Estimated by a model fitted to DFT

Si, Si-site Nb with an adjacent Si vacancy [0], diamond-cubic; surrogate r2SCAN; diffusion barrier: 2.08 eV
ZrSiO4 [I41/amd], Ag migration by the interstitial mechanism, zircon-type, charge 0; ML-estimated r2SCAN; migration barrier: 0.07 eV
GaAs [F-43m], Zr_int with charge +4, zinc-blende; ML-HSE06; activation energy for migration: 2.28 eV
Ta [Im-3m], Mg on Ta moving with a neighbouring V_Ta, bcc; surrogate r2SCAN; long-range migration barrier: 0.82 eV
In2O3 [Ia-3], W interstitial in the +4 charge state, bixbyite; ML-estimated HSE06; hopping barrier for long-range diffusion: 1.63 eV
TiN, vacancy-mediated Cd_Ti (V_Ti partner), rock-salt; estimated r2SCAN; hopping barrier for long-range diffusion: 3.46 eV
wurtzite GaN, Zr_Ga + V_Ga complex in charge state -2; ML-predicted HSE06; hopping barrier for long-range diffusion: 2.46 eV
TaN, Be on Ta moving with a neighbouring V_Ta, WC-type; ML-r2SCAN; migration enthalpy: 2.94 eV
zinc-blende ZnS, interstitial Cu atoms, q = 0; surrogate r2SCAN; migration barrier: 0.41 eV
Si2N2O [Cmc21], -1 state of vacancy-mediated Ga_N (V_N partner), orthorhombic; surrogate HSE06; energy barrier for diffusion (excluding formation): 4.36 eV
TaC, Ga_Ta–V_Ta complex, rock-salt; surrogate r2SCAN; kinetic barrier to long-range diffusion: 4.76 eV
BAs, +2 state of Ge atom at an interstitial site, zinc-blende; ML-estimated r2SCAN; migration barrier: 1.8 eV